Surrogate-model predictions

ML-estimated hybrid DFT (HSE06) gives Fe on Zr's site next to Mo on Zr's site in monoclinic ZrO2 (P21/c) (remark: shallow levels aren't counted) a trap level Et − Ev (0/−) of 3.35 eV.